Neural-network predictions for real and hypothetical materials (not first-principles results).

ML-HSE06 run on Ga3Pt (Pm-3m) finished: predicted Eg = 0.00 eV